# Neural-network predictions for known or invented materials (not simulated directly)

When La3CuSiS7 (P63) is calculated with ML-r2SCAN, the shear modulus of elasticity is 35.6 GPa.
When triclinic Ti<sub>2</sub>O<sub>9</sub>P<sub>2</sub> (P1, No. 1) is calculated with ML-r2SCAN, the shear modulus of elasticity is 46.5 GPa.
When hexagonal Sc<sub>7</sub>Pb<sub>2</sub>N<sub>6</sub> (P-6m2, No. 187) is calculated with ML-r²SCAN+rVV10, the shear modulus of elasticity is 81 GPa.
We ran ML-r2SCAN on monoclinic IrRhAs<sub>6</sub> (C2/m, No. 12) and found that its shear modulus of elasticity is 87 GPa.
We ran ML-r2SCAN on tetragonal HfBaP<sub>2</sub> (P4/nmm, No. 129) and found that its shear modulus of elasticity is 27.2 GPa.
We ran ML-r2SCAN on orthorhombic Li<sub>2</sub>NaBO<sub>3</sub> (Pmmn, No. 59) and found that its shear modulus of elasticity is 34.0 GPa.
When rhombohedral PaTlO<sub>3</sub> (R-3, No. 148) is calculated with ML-r2SCAN, the shear modulus of elasticity is 18.3 GPa.
When orthorhombic Bi<sub>4</sub>BeMg<sub>3</sub>As<sub>4</sub> (Pmn2<sub>1</sub>, No. 31) is calculated with ML-r²SCAN+rVV10, the shear modulus of elasticity is 19.2 GPa.
We ran ML-r2SCAN on Zr5Al6V6Pt5 (P63mc) and found that its shear modulus of elasticity is 79 GPa.
We ran ML-r²SCAN+rVV10 on In4NaTe3 (I4/mcm) and found that its shear modulus of elasticity is 15.0 GPa.
When triclinic C<sub>24</sub>H<sub>28</sub>Cs<sub>2</sub>CaBr<sub>16</sub>O<sub>2</sub> (P-1, No. 2) is calculated with ML-r²SCAN+rVV10, the shear modulus of elasticity is 4.79 GPa.
We ran ML-r²SCAN+U on triclinic V<sub>2</sub>TcO<sub>6</sub> (P-1, No. 2) and found that its shear modulus of elasticity is 92 GPa.
When triclinic Sn<sub>2</sub>EuCaBr<sub>4</sub>Cl<sub>4</sub> (P-1, No. 2) is calculated with ML-r2SCAN, the shear modulus of elasticity is 6.4 GPa.
We ran ML-r2SCAN on LaNbFeAl3 (R-3m) and found that its shear modulus of elasticity is 67 GPa.
When orthorhombic Rh<sub>9</sub>Cd<sub>2</sub>Zn<sub>12</sub>Mn<sub>3</sub>Tm<sub>2</sub> (Imm2, No. 44) is calculated with ML-r2SCAN, the shear modulus of elasticity is 54 GPa.
We ran ML-r2SCAN on monoclinic GaInZnAsPSe (Cm, No. 8) and found that its shear modulus of elasticity is 35.6 GPa.
When cubic Ga<sub>16</sub>Pt<sub>7</sub>Ti<sub>6</sub> (Fm-3m, No. 225) is calculated with ML-r2SCAN, the shear modulus of elasticity is 50 GPa.
We ran ML-r²SCAN+rVV10 on MgCl2·H2Se (Pnma) and found that its shear modulus of elasticity is 8.7 GPa.
We ran ML-r²SCAN+rVV10 on tetragonal SnHgAg<sub>2</sub>Te<sub>2</sub>S<sub>2</sub> (I4/m, No. 87) and found that its shear modulus of elasticity is 11.3 GPa.
When cubic WIn<sub>16</sub>P<sub>15</sub> (Im-3m, No. 229) is calculated with ML-PBEsol, the shear modulus of elasticity is 35.7 GPa.
When Cs2BeI4 (P21/m) is calculated with ML-r²SCAN+rVV10, the shear modulus of elasticity is 5.2 GPa.
When tetragonal ScZn<sub>7</sub>Y<sub>2</sub> (P-4m2, No. 115) is calculated with ML-r2SCAN, the shear modulus of elasticity is 33.4 GPa.
We ran ML-r2SCAN on Hf3Mn4Ge4 (Immm) and found that its shear modulus of elasticity is 78 GPa.
When La2Ge9Bi6Br6O18 (P4/mbm) is calculated with ML-r²SCAN+rVV10, the shear modulus of elasticity is 24.4 GPa.